Machine-learning estimates, not calculations

Co2B(211)/Hf(0001) junction; ML-estimated r²SCAN+rVV10; W_sep: 5.14 J/m2
LiZnP(110)/CuBSe2(101) junction; ML-estimated r²SCAN+rVV10; W_sep: 1.07 J/m2
Hf(0001)/CaCN2(01-12) junction; ML-estimated r²SCAN+rVV10 (remark: this method failed a lab check: work of separation); W_sep: 1.38 J/m2
CsHgF3(110)/AlInP2(112) [zincblende (110)] junction; ML-estimated r²SCAN+rVV10; W_sep: 1.71 J/m2
Ag(111)/tugarinovite-type WO2(111); ML-estimated r²SCAN+rVV10 (remark: this method has passed no lab check, and failed one on pairs that react); W_sep: 1.21 J/m2
NdS2(010)/SrO(100) junction; ML-estimated r²SCAN+rVV10; W_sep: 0.73 J/m2
P213 PtAl(111) on R-3m MgAl2Se4(0001); ML-estimated r²SCAN+rVV10 (remark: this method failed a lab check: work of separation); W_sep: 0.89 J/m2
Nb3Si2(111)/Sr(0001) junction; ML-estimated r²SCAN+rVV10; W_sep: 1.89 J/m2
Pnma FeB(001) on R32 Ni3Se2(01-12); ML-estimated r²SCAN+rVV10; W_sep: 1.95 J/m2
Ir4Si5(001)/CoGe(001) junction; ML-estimated r²SCAN+rVV10; W_sep: 3.89 J/m2
K2SO4(100)/CrCl3(0001) junction; ML-estimated r²SCAN+rVV10; W_sep: 0.2 J/m2
TiGa3(112)/Ru(10-11) junction; ML-estimated r²SCAN+rVV10; W_sep: 4.74 J/m2
Rh2P(110)/NiB(010) junction; ML-estimated r²SCAN+rVV10; W_sep: 2.82 J/m2
Ti3SiC2(0001)/VH2(110) junction; ML-estimated r²SCAN+rVV10; W_sep: 3.63 J/m2
Ag2F(10-10)/Ba2In2O5(100) junction; ML-estimated r²SCAN+rVV10 (remark: this method failed a lab check: work of separation); W_sep: 1.92 J/m2
AlB2-type YSi2(10-11)/NiGe(101) junction; ML-estimated r²SCAN+rVV10; W_sep: 2.34 J/m2